Neural-network predictions:

Calculations on orthorhombic intermetallic Rh2ZrGa (#63) with ML-r2SCAN yield a predicted bandgap of 0.00 eV. With an ML model of a dielectric-dependent hybrid with spin–orbit coupling, we obtain for the Sr0.5Ca0.5Hf0.75Sn0.25O3/LaInO3 interface grown on BiIn0.75Lu0.25O3(001) (remark: this method failed a lab check) a valence-band edge of Sr0.5Ca0.5Hf0.75Sn0.25O3 above that of LaInO3 of -0.65 eV. With ML-r2SCAN with HSE06 band edges, we obtain for Cd2SeTe(110) contacted by Rh2P (remark: this method failed a lab check) a Schottky barrier to the conduction band of 0.01 eV. Calculations on a neutral missing Ti atom (v_Ti) in cubic barium titanate (BaTiO3) (#221) (Ti-rich growth conditions) with ML-r2SCAN yield a defect formation enthalpy ΔH_f of 14.06 eV. With ML-r2SCAN+rVV10 with HSE06 band edges, we obtain for an Au(001) coating on matlockite-structured LaOBr(001) a Schottky barrier to the conduction band of 1.94 eV. With ML-HSE06, we obtain for the (0001) facet of hexagonal Cs3W2Cl9 (cesium tungsten chloride) (#194) (from the bulk band edges) an ionisation energy of 5.52 eV. With ML-r2SCAN+rVV10, we obtain for silicon yttrium aluminum oxynitride glass (Y/(Si+Y+Al) = 0.3, Al/(Si+Y+Al) = 0.14, N/(N+O) = 0.27) (remark: a learned potential made the glass) a ΔE_form of -2.73 eV atom⁻¹. Calculations on silicon aluminum oxynitride glass (Al/(Si+Al) = 0.28, N/(N+O) = 0.5) with ML-r2SCAN (remark: a learned potential made the glass) yield a static dielectric constant ε_0 of 7.40.